Values estimated by a neural network for materials that may not exist (not simulated directly):

Compound & Symmetry & System & Functional & Remark & Result \\
\hline
SrLa₁₂Y₂MoO₂₄ & Cmmm, No. 65 & - & ML-DFT-r2SCAN & - & incompressibility 120 GPa \\
As₂Y₃I₂ & R3̄m, No. 166 & - & ML-r²SCAN+D4 & - & predicted VBM–CBM gap 0.0 eV \\
Mg₂SiO₄ & Pnma, No. 62 & (130) surface plane & ML-DFT-r2SCAN & - & surface energy σ 1.5 J/m^2 \\
Rh₂In₃ & P3̄m1, No. 164 & - & ML-DFT-r2SCAN & - & rigidity modulus 47 GPa \\
non-crystalline Y₀.₇Si₀.₃Ox & - & - & ML-r²SCAN+rVV10 & a learned potential made the glass & density (d) 4.5 g cm⁻³ \\
HgₓMg₁₋ₓTe (x = 0.625)/Cd₀.₁₈₇₅Mg₀.₈₁₂₅Se₀.₁₈₇₅Te₀.₈₁₂₅ heterojunction on Cd₀.₀₆₂₅Mg₀.₉₃₇₅Te(001) & - & - & ML-HSE06 + spin-orbit coupling & this method failed a lab check & valence band offset ΔEv (positive if lower in the second layer) 0.7 eV \\
PbGeS₃ & P3̄1m, No. 162 & point defect V_Ge & ML-DFT-HSE06 & further charges may be stable & ε(0/-) − Ev 1.1 eV \\
film of HfTe₂(0001) (P3̄m1) on Rb₂Te(111) (Fm3̄m) & - & - & ML-r²SCAN+rVV10 with HSE06 band edges & this method failed a lab check & n-type Schottky barrier height 2.2 eV \\